| Compound | Theory | Remark | n-type Schottky barrier height [eV] |
|---|---|---|---|
| 1L-antimonene in contact with Cu(100) | ML-r2SCAN+rVV10 with HSE06 band edges | this method failed a lab check | 0.74 |
| monolayer MoTe2 on NiAl(110) | ML-r2SCAN+rVV10 with HSE06 band edges | this method failed a lab check | 0.54 |
| 1L-WSSe (S side down) in contact with Ru(10$\bar{1}$0) | ML-r2SCAN+rVV10 with HSE06 band edges | this method failed a lab check | 0.71 |
| 1L-PdSe$_2$ in contact with Sn(100) | ML-r2SCAN+rVV10 with HSE06 band edges | this method failed a lab check | 0.69 |
| 1L-α-In$_2$Se$_3$ (tetrahedral In down) in contact with PdTe$_2$ | ML-r2SCAN+rVV10 with HSE06 band edges | this method failed a lab check | 0.70 |
| 1L-Bi$_2$Te$_3$ in contact with Sn(100) | ML-r2SCAN+rVV10 with HSE06 band edges | this method failed a lab check | -0.65 |
| 1L-MoSSe (Se side down) in contact with TaN(110) | ML-r2SCAN+rVV10 with HSE06 band edges | this method failed a lab check | 0.61 |
| 1L-PdSe$_2$ in contact with PdBi$_2$ | ML-r2SCAN+rVV10 with HSE06 band edges | this method failed a lab check | 0.62 |
| 1L-α-In$_2$Se$_3$ (octahedral In down) in contact with Pd(111) | ML-r2SCAN+rVV10 with HSE06 band edges | this method failed a lab check | -0.20 |
| 1L-Sb$_2$Te$_3$ in contact with Sb(0001) | ML-r2SCAN+rVV10 with HSE06 band edges | this method failed a lab check | -0.22 |
| 1L-α-In$_2$Se$_3$ (tetrahedral In down) in contact with Re(10$\bar{1}$0) | ML-r2SCAN+rVV10 with HSE06 band edges | this method failed a lab check | 0.29 |
| 1L-GaSe in contact with PdBi$_2$ | ML-r2SCAN+rVV10 with HSE06 band edges | this method failed a lab check | 0.51 |
| monolayer phosphorene on Bi(0001) | ML-r2SCAN+rVV10 with HSE06 band edges | this method failed a lab check | 0.48 |
| 1L-SnSe$_2$ in contact with Nb$_2$CS$_2$ | ML-r2SCAN+rVV10 with HSE06 band edges | this method failed a lab check | 0.64 |
| 1L-ZrS$_2$ in contact with TiTe$_2$ | ML-r2SCAN+rVV10 with HSE06 band edges | this method failed a lab check | 0.28 |
| 1L-GeSe in contact with Au(110) | ML-r2SCAN+rVV10 with HSE06 band edges | this method failed a lab check | 0.95 |